# Values estimated by a neural network for known or invented materials (not calculations)

compound	symmetry	method	hole polaron binding [meV]
HfSeS	P-6m2, #187	ML-r2SCAN+rVV10 and r2SCAN	29
SrIn2SnN4	P3121	ML-r2SCAN	96
Sr₄P₂O	I4/mmm, #139	ML-r2SCAN	84
C7H15BrN2O	P21	ML-r2SCAN+rVV10 and r2SCAN	234
Mg2Al2O5	P21/c	ML-r2SCAN	493
Pt₂SnO₆	C2/m, #12	ML-r2SCAN+rVV10 and r2SCAN	106
AgRhO₂	R-3m, #166	ML-r2SCAN	17.5
KMnI₃	Pnma, #62	ML-r2SCAN+rVV10 and r2SCAN	71
Mg₃Se₂S	Cmc2₁, #36	ML-r2SCAN+rVV10 and r2SCAN	94
MgBe3Al4Cd2Te12	P-1	ML-r2SCAN+rVV10 and r2SCAN	22.8
Sc₂SnTe₄	C2/m, #12	ML-r2SCAN+rVV10 and r2SCAN	13.6
Tl₂BaZrS₄	C2/c, #15	ML-r2SCAN+rVV10 and r2SCAN	46